Properties predicted by machine learning (not calculations):

Calculations on vacancy-mediated Te self-diffusion in nickel ditelluride (Pnma) (path: the easiest) with ML-r²SCAN on a learned potential's paths yield a migration barrier of 0.9 eV.
Calculations on vacancy-mediated Ba self-diffusion in Ba3O5SSc2 (P4/mmm) (ion charge: 2, path: the easiest) with ML-HSE06 on a learned potential's paths yield a migration barrier of 2.0 eV.
Calculations on Tc hopping between interstitial positions in C3Nb2Tc2 (C2/m) (path: the easiest) with ML-r²SCAN on a learned potential's paths yield a migration barrier of 1.0 eV.
With ML-r²SCAN+U on a learned potential's paths, we obtain for vacancy-mediated La self-diffusion in CdLaO3 (P2_1/c) (ion charge: 3, path: the easiest) a migration barrier of 2.4 eV.
Calculations on Zn hopping between interstitial positions in Ni2TaZn (P4/mmm) (path: the easiest) with ML-r²SCAN on a learned potential's paths yield a migration barrier of 0.2 eV.
Calculations on Fe hopping between interstitial positions in CaFe2 (P6_3/mmc) (path: the easiest) with ML-r²SCAN on a learned potential's paths yield a migration barrier of 0.4 eV.
With ML-r²SCAN on a learned potential's paths, we obtain for La migration by the vacancy mechanism in La14Zn10O31 (Pm) (charge: 2, path: the easiest) a migration barrier of 2.0 eV.
Calculations on vacancy-mediated Cs self-diffusion in Cs2Ru(NO)Cl5·2H2O (P2_1/c) (ion charge: 1, path: the easiest) with ML-r²SCAN on a learned potential's paths yield a migration barrier of 0.5 eV.
With ML-r²SCAN+U+rVV10 on a learned potential's paths, we obtain for vacancy-mediated Mg self-diffusion in magnesium hydride (R-3m) (ion charge: 2, path: the easiest) a migration barrier of 0.9 eV.
Calculations on O migration by the vacancy mechanism in SY2SnO6 (R3) (charge: -2, path: the easiest) with ML-r²SCAN on a learned potential's paths yield a migration barrier of 0.7 eV.
Calculations on vacancy-mediated C self-diffusion in tantalum carbide (P-6m2) (path: the easiest) with ML-r²SCAN on a learned potential's paths yield a migration barrier of 3.7 eV.
Calculations on vacancy-mediated O self-diffusion in La2O4Sr (Pnma) (ion charge: -2, path: the easiest) with ML-HSE06 on a learned potential's paths yield a migration barrier of 0.4 eV.